Machine-learning estimates, not calculations

Within surrogate r²SCAN+rVV10, tetragonal ZnSb2O6 (100) on cubic SrS (100) is found to have a work of separation of 0.77 J m-2.
tetragonal BAsO4 (100) on tetragonal ZnGeAs2 (110) was studied in surrogate r²SCAN+rVV10, where its work of separation equals 0.28 J m-2.